A fitted model's guesses for materials that may not exist (not first-principles results):

Calculations on amorphous Hf73Zr18Cu9 oxide with ML-r2SCAN+rVV10 (remark: a learned potential made the glass) yield a density of 8.6 g/cm³.

Calculations on the β-Al0.5In0.5GaO3/β-(In0.125Ga0.875)2O3 interface grown on β-Al1.5In0.5O3(001) with an ML model of a dielectric-dependent hybrid+SOC (remark: this method failed a lab check) yield a hole barrier from the first layer into the second of 0.2 eV.

Calculations on the (121) surface of PtS in P42/m with ML-RPBE yield an adsorption energy of H by RPBE of -0.3 eV.

With ML-r2SCAN meta-GGA, we obtain for the Zn-Fe-Tc-Sn compound ZnFeTc3Sn in P42/m a mean linear thermal expansion at 300 K of 9 ppm/K.

Calculations on C28H24CoN18 in P-1 with ML-r2SCAN+rVV10 yield a predicted band gap of 1.5 eV.

Calculations on Bi2CuCoO6 (bismuth copper cobalt oxide) in Pnma with ML-r2SCAN+U (remark: without LO-TO splitting) yield a top optical phonon of 642 cm⁻¹.

Calculations on F-43m VFeSb (110)/R-3 Ba2BiSbO6 (11-20), lattice match 2 with ML-r2SCAN+rVV10 with HSE06 band edges yield a valence offset (film less substrate) of 1.1 eV.

Calculations on ZrIr3 deposited on 4H-SiC (0001) with ML-r2SCAN with HSE06 band edges (remark: this method failed a lab check) yield an electron barrier of 1.4 eV.

With ML-r2SCAN meta-GGA, we obtain for a-Co–Zr–W (80 at.% Co, 11 at.% Zr and 9 at.% W) (remark: a learned potential made the glass; the modulus is about 15% above a fully relaxed glass's) a Young's modulus of 153 GPa.

Calculations on half-Heusler IrZrSb with ML-r2SCAN meta-GGA yield a predicted band gap of 1.5 eV.

With ML-r2SCAN, quasi-harmonic to first order, we obtain for Ba3CoN2F in P4/mmm a mean linear thermal expansion at 300 K by r2SCAN of 15 10⁻⁶/K.

With ML-r2SCAN meta-GGA, we obtain for In2CdSAs4 in I-42m an energy of formation of -0.3 eV per atom.

With ML-r2SCAN+D4, we obtain for Y2SnTe4 in P4/mmm a shear modulus of 23 GPa.

Calculations on P43212 SiO2 (101) covered by R-3m PtCoO2 (0001), lattice match 2 with ML-r2SCAN+rVV10 with HSE06 band edges (remark: this method failed a lab check) yield an electron barrier of 3.7 eV.

Calculations on the La-V-Al compound LaVAl3 in I4mm with ML-r2SCAN meta-GGA yield a bulk modulus of 76 GPa.

With ML-RPBE, we obtain for the (116) facet of Ga-Tl compound Ga19Tl5 in P4/mmm an adsorption energy of H by RPBE of 0.3 eV.

Calculations on F_i migration in TlCdAlF6 (thallium cadmium aluminum fluoride) in Imma (ion charge: -1, path: the easiest) with ML-r2SCAN on a learned potential's paths yield a migration barrier of 0.3 eV.

With ML-r2SCAN meta-GGA, we obtain for Nb5Si3 deposited on Ga2AsSb (001) an interface energy of 1.1 J/m².

With ML-r2SCAN+rVV10 with HSE06 band edges, we obtain for ML HfS2 contacted by Ti2CCl2 (remark: this method failed a lab check) an electron barrier of 0.2 eV.

With ML-r2SCAN meta-GGA, we obtain for Sr5Fe2O8 (strontium iron oxide) in I4/mmm an electronic permittivity of 4.2.

With ML-r2SCAN meta-GGA, we obtain for Ag6CoF12 in R-3 a predicted band gap of 0.0 eV.

Calculations on NaAlO2 (sodium aluminum oxide) in R-3m with ML-r2SCAN meta-GGA yield an electronic permittivity of 2.8.

With ML-r2SCAN+rVV10 with HSE06 band edges, we obtain for Fd-3m YRh2(111) on F-43m BN(110) (remark: this method failed a lab check) an electron barrier of 2.5 eV.

With ML-r2SCAN meta-GGA, we obtain for LiAlF4 (lithium aluminum fluoride) in P21/c a shear modulus of 51 GPa.